Predictions of a model fitted to DFT for materials that may not exist (not first-principles results):

ML-r2SCAN+rVV10 predicts that I41/amd YVO4(100) on R-3c Al2O3(0001) (remark: this method failed a lab check) has a separation work of 1.22 J/m2.

ML-r2SCAN+rVV10 predicts that an AgYTe2(101)/HfS2(0001) junction (remark: this method failed a lab check) has a separation work of 0.23 J/m2.